Estimates from a network trained on simulations (not calculations).

ML-r2SCAN+rVV10 run on Na6Zn3Ge3Se8S4 in I-42m finished: bulk elastic modulus = 33.2 GPa